At the ML-r²SCAN level, NaVO2(IO3)2 in P21/c, #14 shows an electron effective mass of 6.5 electron masses.

At the ML-r²SCAN+U level, the lanthanum cerium oxide La2Ce4O11 in P21/c, #14 shows an electron effective mass of 38 electron masses.